Estimated by a model fitted to DFT

compound, system, theory, remark, energy of the +1/-1 transition above the valence band top [eV]
zinc-blende GaAs, Cl on As's site next to Si on As's site, ML-predicted HSE06, shallow levels aren't counted, 1.21